Calculated results with some random noise added

According to approximate HSE06, a Li(Ga)-Be(Ga) pair in monoclinic Ga2O3 (remark: the host may rearrange around Be_Ga–Li_Ga(+1)) has a binding energy (positive if they attract) (Be_Ga(0) + Li_Ga(+1) → Be_Ga–Li_Ga(+1)) of 1 eV.
At the approximate HSE06 level, a Va(Mo)-Ta(Mo) pair in 2H-MoS2 [No. 194] shows a binding energy (positive if they attract) (Ta_Mo(-1) + v_Mo(0) + h⁺ → Ta_Mo–v_Mo(0)) of 0.53 eV.
At the approximate HSE06 level, a Va(Te)-Ag(Cd) pair in sphalerite-type CdTe shows a binding energy (positive if they attract) (between neutral defects) of 1.34 eV.
According to approximate HSE06, a Si(Ga)-Be(Ga) pair in α-GaN has a binding energy (positive if they attract) (between neutral defects) of 3.16 eV.
At the approximate HSE06 level, a C(i)-As(C) pair in diamond (C) shows a binding energy (positive if they attract) (between neutral defects) of 4.55 eV.
According to approximate HSE06, a S(N)-Ga(Al) pair in 2H-AlN has a binding energy (positive if they attract) (Ga_Al(0) + S_N(0) → Ga_Al–S_N(0)) of 0.58 eV.
At the approximate HSE06 level, a Va(Zr)-W(Hf) pair in HfZrO4 [No. 7] (atomically ordered alloy) (remark: v_Zr can rearrange into a lower defect; a level of W_Hf–v_Zr may be missing) shows a binding energy (positive if they attract) (W_Hf(0) + v_Zr(-4) → W_Hf–v_Zr(-4)) of 0.21 eV.
At the approximate HSE06 level, a Zn(Cu)-Zn(Cu) pair in cuprite Cu2O (remark: the host may rearrange around Zn_Cu–Zn_Cu(-1)) shows a binding energy (positive if they attract) (Zn_Cu(-1) + Zn_Cu(0) → Zn_Cu–Zn_Cu(-1)) of 0.93 eV.
According to approximate HSE06, a Va(N)-C(Si) pair in beta-Si3N4 (remark: C_Si–v_N can rearrange into a lower defect) has a binding energy (positive if they attract) (C_Si(0) + v_N(0) → C_Si–v_N(0)) of 2.57 eV.
According to approximate HSE06, a N(i)-O(C) pair in 4H-SiC (remark: O_C–N_i(+1) can rearrange into a lower defect; O_C–N_i can rearrange into a lower defect; N_i can rearrange into a lower defect) has a binding energy (positive if they attract) (Fermi level at the valence band's top) of 0.31 eV.
At the approximate HSE06 level, a Sn(In)-Sn(In) pair in CuAu-type InGaAs2 (atomically ordered alloy) (remark: Sn_In–Sn_In(+2) can rearrange into a lower defect) shows a binding energy (positive if they attract) (Sn_In(+1) + Sn_In(+1) → Sn_In–Sn_In(+2)) of -0.3 eV.
At the approximate HSE06 level, Sn on In's site next to a vacancy of Zn in InGaZnO4 [P2/m] (an ordered alloy) (remark: Sn_In–v_Zn can rearrange into a lower defect) shows a binding energy (positive if they attract) (Sn_In(+1) + v_Zn(-2) → Sn_In–v_Zn(-1)) of 0.44 eV.
According to approximate HSE06, a vacancy of O next to a vacancy of O in hexagonal La2O3 [P-3m1] has a binding energy (positive if they attract) (v_O(-2) + v_O(0) → v_O–v_O(-2)) of 0.34 eV.
At the approximate HSE06 level, C on O's site next to Ti on Al's site in alpha-Al2O3 [R-3c] (remark: C_O–Ti_Al(-3) has rearranged away from the named sites) shows a binding energy (positive if they attract) (C_O(-2) + Ti_Al(-1) → C_O–Ti_Al(-3)) of -0.8 eV.
According to approximate HSE06, a Mg(In)-Hf(In) pair in cubic In2O3 has a binding energy (positive if they attract) (between neutral defects) of 2.52 eV.
At the approximate HSE06 level, C on Si's site next to interstitial Cu in α-quartz SiO2 [P3221] (remark: C_Si–Cu_i(-3) can rearrange into a lower defect; the host may rearrange around C_Si–Cu_i(-3); some electrons of C_Si–Cu_i(-3) may be the host's own; C_Si–Cu_i(-3) may not be converged; C_Si–Cu_i can rearrange into a lower defect; some electrons of C_Si(-2) may be the host's own; the host may rearrange around C_Si(-2); the host may rearrange around Cu_i(-1)) shows a binding energy (positive if they attract) (C_Si(-2) + Cu_i(-1) → C_Si–Cu_i(-3)) of 1.73 eV.
At the approximate HSE06 level, a Va(B)-As(B) pair in cubic BAs [No. 216] shows a binding energy (positive if they attract) (As_B(+1) + v_B(-2) → As_B–v_B(-1)) of 2.52 eV.
At the approximate HSE06 level, a Ti(Zr)-Hf(Zr) pair in monoclinic ZrO2 shows a binding energy (positive if they attract) (between neutral defects) of 0.04 eV.
According to approximate HSE06, a Hf(Al)-F(O) pair in rhombohedral perovskite LaAlO3 has a binding energy (positive if they attract) (F_O(+1) + Hf_Al(+1) + e⁻ → F_O–Hf_Al(+1)) of -0.69 eV.
At the approximate HSE06 level, a Ti(Hf)-S(O) pair in baddeleyite-type HfO2 shows a binding energy (positive if they attract) (S_O(0) + Ti_Hf(-1) → S_O–Ti_Hf(-1)) of 0.58 eV.
At the approximate HSE06 level, a H(i)-Ga(Ge) pair in rutile GeO2 shows a binding energy (positive if they attract) (Fermi level at mid-gap) of 0.47 eV.
At the approximate HSE06 level, a Va(O)-B(Si) pair in hafnon (HfSiO4) shows a binding energy (positive if they attract) (B_Si(-1) + v_O(0) → B_Si–v_O(-1)) of -1 eV.
At the approximate HSE06 level, a Li(i)-C(Si) pair in diamond cubic Si [No. 227] shows a binding energy (positive if they attract) (Fermi level at the conduction band's bottom) of -0.06 eV.
According to approximate HSE06, a Si(Y)-F(O) pair in cubic Y2O3 has a binding energy (positive if they attract) (F_O(0) + Si_Y(-1) → F_O–Si_Y(-1)) of 1.16 eV.